Task: estimate the ML-r²SCAN+rVV10 and r²SCAN result for tetragonal Ca4PdP2 [I-42d, No. 122].
Answer: largest thickness coupling k2 0.53 %

Task: estimate the ML-DFT-r2SCAN result for Y2LuInS6 [R3].
Answer: largest thickness coupling k2 0.99 %

Task: estimate the ML-r²SCAN+rVV10 and r²SCAN result for rhombohedral ScSbTe3 [R3m, No. 160].
Answer: largest thickness coupling k2 11.94 %

Task: estimate the ML-r²SCAN+rVV10 and r²SCAN result for Ba4PtP2 [I-42d].
Answer: largest thickness coupling k2 0.26 %

Q: What does ML-DFT-r2SCAN give for BaEr2Ga2O7 [C2]?
A: The largest thickness coupling k2 is 1.05 %.

Task: estimate the ML-DFT-r2SCAN result for orthorhombic ScZn6Ga7O18 [Cmm2, No. 35].
Answer: largest thickness coupling k2 0.21 %

Task: estimate the ML-DFT-r2SCAN result for monoclinic Be2WO4(SeO3) [P21, No. 4].
Answer: largest thickness coupling k2 4.36 %

Q: What does ML-r²SCAN+rVV10 and r²SCAN give for monoclinic YCl2H12 [C2, No. 5]?
A: The largest thickness coupling k2 is 2.25 %.

Task: estimate the ML-DFT-r2SCAN result for triclinic La4Ti3O12 [P1, No. 1].
Answer: largest thickness coupling k2 21.77 %

Task: estimate the ML-DFT-r2SCAN result for LaCrN3 [R3c].
Answer: largest thickness coupling k2 28.10 %

Task: estimate the ML-r²SCAN+rVV10 and r²SCAN result for monoclinic Mg2Sn2SbP3 [C2, No. 5].
Answer: largest thickness coupling k2 0.18 %

Q: What does ML-r²SCAN+rVV10 and r²SCAN give for hexagonal Na2TaNbTe4 [P-6m2, No. 187]?
A: The largest thickness coupling k2 is 0.14 %.

Task: estimate the ML-DFT-r2SCAN result for rhombohedral Co2MgSnO6 [R3, No. 146].
Answer: largest thickness coupling k2 0.69 %

Task: estimate the ML-r²SCAN+rVV10 and r²SCAN result for monoclinic CaCu2F12 [C2, No. 5].
Answer: largest thickness coupling k2 1.35 %

Q: What does ML-r²SCAN+rVV10 and r²SCAN give for tetragonal Li2CrBi2S9 [I-42m, No. 121]?
A: The largest thickness coupling k2 is 3.18 %.

Q: What does ML-DFT-r2SCAN give for SrCdF4 [Cmc21]?
A: The largest thickness coupling k2 is 6.30 %.

Task: estimate the ML-DFT-r2SCAN result for triclinic La3LuMg2Se2S6 [P1, No. 1].
Answer: largest thickness coupling k2 1.15 %

Q: What does ML-DFT-r2SCAN give for orthorhombic Ca2BiAsO6 [Cmc21, No. 36]?
A: The largest thickness coupling k2 is 0.32 %.

Q: What does ML-r²SCAN+rVV10 and r²SCAN give for orthorhombic RaSrZnP2 [Cmc21, No. 36]?
A: The largest thickness coupling k2 is 12.33 %.

Q: What does ML-r²SCAN+rVV10 and r²SCAN give for orthorhombic HgCdTe2 [Pmc21, No. 26]?
A: The largest thickness coupling k2 is 0.16 %.

Task: estimate the ML-r²SCAN+rVV10 and r²SCAN result for orthorhombic Li2Mg2SiTeS4 [Imm2, No. 44].
Answer: largest thickness coupling k2 1.82 %

Task: estimate the ML-DFT-r2SCAN result for CuAlCr4S8 [F-43m].
Answer: largest thickness coupling k2 0.00 %

Task: estimate the ML-r²SCAN+rVV10 and r²SCAN result for orthorhombic Rb2Se5 [P212121, No. 19].
Answer: largest thickness coupling k2 0.12 %

Q: What does ML-r²SCAN+rVV10 and r²SCAN give for Fr2Ag3Sb5Te10 [I-42d]?
A: The largest thickness coupling k2 is 0.12 %.

Task: estimate the ML-DFT-r2SCAN result for hexagonal RbSnIO6 [P6322, No. 182].
Answer: largest thickness coupling k2 0.01 %

Q: What does ML-DFT-r2SCAN give for tetragonal Ag2SO4 [I-42m, No. 121]?
A: The largest thickness coupling k2 is 0.14 %.

Q: What does ML-r²SCAN+rVV10 and r²SCAN give for monoclinic Mg2HgO3 [Cc, No. 9]?
A: The largest thickness coupling k2 is 3.91 %.

Q: What does ML-r²SCAN+rVV10 and r²SCAN give for rhombohedral Cd2In2S5 [R3m, No. 160]?
A: The largest thickness coupling k2 is 5.43 %.

Task: estimate the ML-r²SCAN+rVV10 and r²SCAN result for orthorhombic CsDySiS4 [P212121, No. 19].
Answer: largest thickness coupling k2 0.00 %

Task: estimate the ML-DFT-r2SCAN result for orthorhombic Sb2SeO6 [Aea2, No. 41].
Answer: largest thickness coupling k2 15.96 %

Task: estimate the ML-DFT-r2SCAN result for cubic Ga7RhSiO8 [F-43m, No. 216].
Answer: largest thickness coupling k2 1.24 %

Q: What does ML-DFT-r2SCAN give for orthorhombic Sc2HfO5 [Cmc21, No. 36]?
A: The largest thickness coupling k2 is 0.09 %.